| compound | space group | method | estimated band gap [eV] |
|---|---|---|---|
| Cu8Be15Ti8AlTe32 | P-4 | ML-HSEsol | 0.93 |